Estimates for ideal, clean interfaces

With ML-estimated r²SCAN+rVV10, we obtain for CuAu(101) on Sn-ended SrSnO3(010) (orthorhombic perovskite structure) (remark: this method failed a lab check: a work of adhesion's change between two substrates) a W_sep of 1.3 J/m². Calculations on a hexagonal WC(10-10)/orthorhombic YSi(010) stack with ML-estimated r²SCAN+rVV10 yield a W_sep of 3 J/m². With ML-estimated r²SCAN+rVV10, we obtain for Fm-3m ThGe(100) on F-43m ZnS(100) (remark: this method failed a lab check: work of separation) a W_sep of 1.05 J/m². Calculations on a trigonal IrGe4(0001)/orthorhombic CoGe2(110) stack with ML-estimated r²SCAN+rVV10 yield a W_sep of 2.67 J/m². With ML-estimated r²SCAN+rVV10, we obtain for a rhombohedral Ni3C(10-14)/trigonal Co2AlSi2(11-20) stack a W_sep of 4.1 J/m². Calculations on a tetragonal TiGa3(001)/cubic Nb3Pt(111) stack with ML-estimated r²SCAN+rVV10 yield a W_sep of 3.55 J/m². With ML-estimated r²SCAN+rVV10, we obtain for a hexagonal Ru2B3(10-12)/tetragonal CuAu(101) stack a W_sep of 3.28 J/m². With ML-estimated r²SCAN+rVV10, we obtain for a MoSi2-type OsAl2(110)/rhombohedral BaNiF6(11-20) stack a W_sep of 2.03 J/m². Calculations on an orthorhombic CaAg(010)/tetragonal Nb3Si2(111) stack with ML-estimated r²SCAN+rVV10 yield a W_sep of 2 J/m². With ML-estimated r²SCAN+rVV10, we obtain for a hexagonal Re(10-10)/face-centered cubic Pt(111) stack a W_sep of 5.35 J/m². Calculations on a face-centered cubic Pt(110)/monoclinic BiS2(110) stack with ML-estimated r²SCAN+rVV10 (remark: this method failed a lab check: work of separation) yield a W_sep of 2.36 J/m². Calculations on Fm-3m Au(100) on Fm-3m Cs2PbCl6(100) with ML-estimated r²SCAN+rVV10 (remark: this method failed a lab check: work of separation) yield a W_sep of 0.26 J/m². With ML-estimated r²SCAN+rVV10, we obtain for a face-centered cubic Al(100)/cubic V3Ge(111) stack a W_sep of 3.4 J/m². With ML-estimated r²SCAN+rVV10, we obtain for the TiSi(110)/Sc(0001) interface (remark: this method has passed no lab check, and failed one on pairs that react) a W_sep of 2.91 J/m². Calculations on Pm-3m TaIr3(111) on Pm-3m ScPd3(100) with ML-estimated r²SCAN+rVV10 yield a W_sep of 4.26 J/m². Calculations on R-3m MoB2(10-11) on R-3c ZnCO3(10-14) with ML-estimated r²SCAN+rVV10 (remark: this method failed a lab check: work of separation) yield a W_sep of 1.27 J/m². With ML-estimated r²SCAN+rVV10, we obtain for Pm-3m LaZn(110) on Cmcm Hf3AlN(010) a W_sep of 2.84 J/m². Calculations on an antifluorite Rh2P(100)/GdFeO3-type SrRuO3(010) stack with ML-estimated r²SCAN+rVV10 yield a W_sep of 3.53 J/m². With ML-estimated r²SCAN+rVV10, we obtain for a body-centered cubic Na(100)/cubic NaCl(100) stack (remark: this method failed a lab check: work of separation) a W_sep of 0.14 J/m². With ML-estimated r²SCAN+rVV10, we obtain for a hexagonal Re(0001)/orthorhombic SrGa2Te4(010) stack (remark: this method failed a lab check: work of separation) a W_sep of 0.97 J/m². With ML-estimated r²SCAN+rVV10, we obtain for the Li2O(111)/Fe(110) interface (remark: this method failed a lab check: a work of adhesion's change between two substrates) a W_sep of 0.77 J/m². With ML-estimated r²SCAN+rVV10, we obtain for a fcc Cu(110)/tetragonal Mo2N(001) stack a W_sep of 2.93 J/m². With ML-estimated r²SCAN+rVV10, we obtain for a hexagonal WN(10-12)/cubic MgAl2O4(100) stack (remark: this method failed a lab check: work of separation) a W_sep of 2.62 J/m². With ML-estimated r²SCAN+rVV10, we obtain for an orthorhombic CaBr2(110)/rhombohedral KLaTe2(01-12) stack a W_sep of 0.53 J/m².